# Output of a DFT surrogate

Formula & Space group & Method & Remark & top zone-centre optical mode [1/cm] \\
\hline
Pb$_3$CrO$_6$ & Cmc2$_1$ & ML-r2SCAN+U & without LO-TO splitting & 881 \\